ML-DFT (r2SCAN) predicts that BaHf$_{2}$Al$_{6}$Sn$_{2}$ in P$\bar{1}$, No. 2 has a permittivity at 633 nm (ε2) of 27.4.

ML-r2SCAN with HSE06 band edges gives Nd on Ba's site in Ba4Ta2O9 in P63/m (in the growth that favours it most) (remark: further charges may be stable) a formation energy with Fermi level at valence band top (charge -1) of 5.96 eV.

ML-DFT (r2SCAN) gives LaZnSn$_{2}$ in P2$_{1}$/m, No. 11 an elastic constant (C33) of 94 GPa.

ML-r2SCANh predicts that Ba$_{2}$PrRuO$_{6}$ in Fm$\bar{3}$m, No. 225 (remark: 4f moments left out) has a magnetisation of 0.000 T.